Q: What does ML-r2SCAN+rVV10 give for P63/mmc PtSn(10-11) on Im-3m Ta(110), fit 2?
A: The shortest distance across is 2.6 Å.

Q: What does ML-r2SCAN+rVV10 give for InSb(110) (F-43m) covered by TaN(11-20) (P-62m)?
A: The shortest distance across is 2.2 Å.

Q: What does ML-r2SCAN+rVV10 give for ZnTe(110) (F-43m) covered by BaI$_2$(100) (Pnma)?
A: The shortest distance across is 2.8 Å.

Task: estimate the ML-r2SCAN+rVV10 result for Bi$_2$Te$_2$S(0001) (R-3m) covered by K$_2$Pt(111) (Fm-3m).
Answer: shortest distance across 3.4 Å

Q: What does ML-r2SCAN+rVV10 give for CoSi(110) (P2$_1$3) covered by Ti$_2$AlC(0001) (P6$_3$/mmc)?
A: The shortest distance across is 2.4 Å.

Q: What does ML-r2SCAN+rVV10 give for ZrO$_2$(110) (P2$_1$/c) covered by Li$_3$N(10-10) (P6/mmm)?
A: The shortest distance across is 1.8 Å.

Task: estimate the ML-r2SCAN+rVV10 result for P4/mmm TiAl(110) on Pm-3m BaSnO3(100), fit 2.
Answer: shortest distance across 1.9 Å

Task: estimate the ML-r2SCAN+rVV10 result for NaYS$_2$(10-14) (R-3m) covered by LaAsTe(001) (Pnma).
Answer: shortest distance across 2.9 Å